Output of a DFT surrogate for real and hypothetical materials (not calculations):

ML-DFT (r2SCAN) gives K₆Sc₂YZr₃ in Pmn2₁ a plasmonic figure of merit −ε′/ε″ at 633 nm of 0.5.
ML-DFT (r2SCAN) predicts that MgPd2Mn6 in C2/m has a plasmonic figure of merit −ε′/ε″ at 633 nm of 0.1.
ML-DFT (r2SCAN) predicts that BiPd₉Sr₂ in P6/mmm has a plasmonic figure of merit −ε′/ε″ at 633 nm of 0.3.
ML-DFT (r2SCAN) predicts that MoNi₂Rh₅ in I4/mmm has a plasmonic figure of merit −ε′/ε″ at 633 nm of 0.5.
ML-DFT (r2SCAN) predicts that Hf₂TaY₄ in R3̄m has a plasmonic figure of merit −ε′/ε″ at 633 nm of 0.1.
ML-DFT (r2SCAN) predicts that Ag₃Cu₂Mn₈Ni₃Pt₂ in P3 has a plasmonic figure of merit −ε′/ε″ at 633 nm of 0.1.
ML-DFT (r2SCAN) predicts that Al₅Si in P6̄2m has a plasmonic figure of merit −ε′/ε″ at 633 nm of 2.7.
ML-DFT (r2SCAN) gives LiPbPd₆ in P6₃/mmc a plasmonic figure of merit −ε′/ε″ at 633 nm of 0.3.
ML-DFT (r2SCAN) gives Ba₉Ca₃Ni₁₀Pd₂ in Pca2₁ a plasmonic figure of merit −ε′/ε″ at 633 nm of 0.0.
ML-DFT (r2SCAN) predicts that Ca₉Ni₄Pd₂PtSr₃ in Pm3̄m has a plasmonic figure of merit −ε′/ε″ at 633 nm of 0.5.
ML-DFT (r2SCAN) predicts that Cr4SGaC2 in R3m has a plasmonic figure of merit −ε′/ε″ at 633 nm of 0.0.
ML-DFT (r2SCAN) gives Au₆Ca₂InLa₂Sn in P6̄ a plasmonic figure of merit −ε′/ε″ at 633 nm of 0.4.
ML-DFT (r2SCAN) gives Y2ZrAg6 in C2/m a plasmonic figure of merit −ε′/ε″ at 633 nm of 0.1.
ML-DFT (r2SCAN) predicts that Ag₈Pd₃Pt₂Sr in Cmcm has a plasmonic figure of merit −ε′/ε″ at 633 nm of 0.4.
ML-DFT (r2SCAN) predicts that CuFeMnRuTi₂ in P4/nmm has a plasmonic figure of merit −ε′/ε″ at 633 nm of 0.0.
ML-DFT (r2SCAN) predicts that LaZrIn14Cu10 in P-43m has a plasmonic figure of merit −ε′/ε″ at 633 nm of 0.5.
ML-DFT (r2SCAN) gives Ag₃Ba₂In₄Pd in Pnna a plasmonic figure of merit −ε′/ε″ at 633 nm of 0.9.
ML-DFT (r2SCAN) predicts that AlBa in Pnma has a plasmonic figure of merit −ε′/ε″ at 633 nm of 0.0.
ML-DFT (r2SCAN) predicts that Ga₉Pd₃Sr₂ in C2/c has a plasmonic figure of merit −ε′/ε″ at 633 nm of 0.1.
ML-DFT (r2SCAN) gives Ag₂Al₂Ga₃ in C2/m a plasmonic figure of merit −ε′/ε″ at 633 nm of 0.7.
ML-DFT (r2SCAN) predicts that Mg2Pt2Zn in Immm has a plasmonic figure of merit −ε′/ε″ at 633 nm of 0.3.
ML-DFT (r2SCAN) gives Ag₂GaLa₄Pd in R3̄m a plasmonic figure of merit −ε′/ε″ at 633 nm of 0.1.
ML-DFT (r2SCAN) gives Pd8PoO2 in C2/m a plasmonic figure of merit −ε′/ε″ at 633 nm of 0.1.
ML-DFT (r2SCAN) gives CuInSm in P6̄2m a plasmonic figure of merit −ε′/ε″ at 633 nm of 0.0.